About these data: all values are estimated by a machine-learned model of the named method and are neither calculated nor measured. Some random noise has been added.

For reference, the ML-estimated HSE06 neutral-state binding energy for the Nb-on-Hf substitution adjacent to an empty O lattice site in polar orthorhombic HfO2 is 0.0 eV.
For a substitutional Sn atom immediately neighbouring the Na interstitial in Ge (Fd-3m), we find the ML-estimated HSE06 binding energy (neutral pair relative to its separate neutral parts, positive if bound) to be about 0.1 eV.
ML-estimated HSE06 puts the pairing energy (isolated neutral defects minus neutral pair, positive if bound) for substitutional P on the O site as a nearest neighbour of the P_O substitutional defect in rock-salt MgO at 1.0 eV.
The ML-estimated r2SCAN functional places the dopant segregation energy (best interface site relative to the semiconductor interior, negative if the interface is preferred) for an extra Na atom between lattice sites at an interface site in the YZn3 (relaxed from COD 2106397)/Si(110) stack (remark: an idealized interface) at -1.04 eV.
Within ML-estimated HSE06, the binding energy (separated minus paired, all defects neutral) for the Al_i defect next to substitutional Cr on the Ga site in InGaAs2 comes to about 0.8 eV.
Within the ML-estimated r2SCAN approximation, the work of separation (relaxed, with the impurity staying on whichever surface gives the lower energy) for Pt(001)/O-ended PdCoO2(0001) (delafossite structure) with 7.3 atoms/nm² of N between film and substrate (remark: not checked against measurements) takes the value 0.0 J/m².
At the ML-estimated HSE06 level, the association energy (energy released on pairing, with all species neutral) for Y2O3 (Ia-3) containing C on the O sublattice and an interstitial Ni atom as nearest neighbours is 5.1 eV.
The predicted pair binding energy for the 1NN complex of Pd substituting for Ge with Sn substituting for Si in SiGe, ordered as zinc blende (the real alloy is random) (remark: all defects neutral), using ML-estimated HSE06, is 0.59 eV.
Within the ML-estimated HSE06 approximation, the neutral-state binding energy for Te at a site normally held by O paired with the Fe_i defect at nearest-neighbour distance in β-Ga2O3 takes the value -0.8 eV.
Modelling substitutional Co on the Si site and vanadium on the Si sublattice on neighbouring sites in SiGe with ML-estimated HSE06, one finds that the binding energy (neutral pair relative to its separate neutral parts, positive if bound) is about 1.0 eV.
